Properties predicted by machine learning.

[ML-HSE06] Li2MnO6Pu (space group P1): electronic permittivity = 5.7
[ML-r2SCAN] BiGeLiO4 (space group Pbcn): electronic permittivity = 4.1
[ML-r2SCAN] CsPdRbSe2 (space group Imm2): electronic permittivity = 5.8
[ML-HSE06] K3CePu2S6 (space group P-3m1): electronic permittivity = 4.5
[ML-r2SCAN and r2SCAN+rVV10] As2Ra4Te (space group I-42d): electronic permittivity = 7.7
[ML-HSE06] CFK3O3 (space group P63/m): electronic permittivity = 2.1
[ML-HSE06] C13H10Cl2O3 (space group P-1): electronic permittivity = 2.9
[ML-r2SCAN] Cs3N2O6Tl (space group Ama2): electronic permittivity by r2SCAN = 2.8
[ML-r2SCAN] PbZrO3 (space group Pbam): electronic permittivity by r2SCAN = 5.6
[ML-HSE06] O3ScYb (space group R-3c): electronic permittivity = 3.9
[ML-r2SCAN] AcAsO3 (space group P2/m): electronic permittivity by r2SCAN = 3.9
[ML-HSE06] Al2C7N2Si7 (space group Cc): electronic permittivity = 5.9
[ML-HSE06] KNa2Y3O6 (space group R-3m): electronic permittivity = 3.2
[ML-HSE06] La3FeO6 (space group Cmc21): electronic permittivity = 4.0
[ML-B3LYP] O9Pb2SnZn3 (space group Fmm2): electronic permittivity = 4.7
[ML-HSE06] Li7Ge2B3O12 (space group P-4): electronic permittivity = 2.8
[ML-r2SCAN] SrLa2WO7 (space group P21/c): electronic permittivity = 4.4
[ML-r2SCAN] AlS6SbZr (space group P42nm): electronic permittivity = 8.0
[ML-r2SCAN] As7Ga5In2P3Sc3 (space group C2): electronic permittivity = 11
[ML-r2SCAN] F2LaS2Y (space group P4mm): electronic permittivity = 5.3
[ML-r2SCAN] Cs2K4CuNiO4 (space group I4/mmm): electronic permittivity by r2SCAN = 3.6
[ML-r2SCAN] Al2BeSe3Te (space group P1): electronic permittivity by r2SCAN = 6.0
[ML-HSE06] CaMn2O6Sn (space group P1): electronic permittivity = 5.1
[ML-r2SCAN+U and HSE06] Ba3NiPtO6 (space group R-3c): electronic permittivity = 4.4
[ML-r2SCANh] Hf3Mo2O12 (space group Pbcn): electronic permittivity = 3.2
[ML-HSE06] indium zinc sulfide (ZnIn2S4) (space group I-4): electronic permittivity = 5.3
[ML-HSE06] B2GaInO6 (space group R-3): electronic permittivity = 3.3
[ML-HSE06] KO5SbV (space group C2/c): electronic permittivity = 3.6
[ML-r2SCAN+U and HSE06] KO6U2 (space group P4mm): electronic permittivity = 4.3
[ML-r2SCAN] Ca5O7 (space group R-3): electronic permittivity = 3.3
[ML-r2SCAN] Ba8O16PbSn7 (space group P1): electronic permittivity = 5.3
[ML-r2SCAN] Mg2O8Se3 (space group P-1): electronic permittivity = 3.1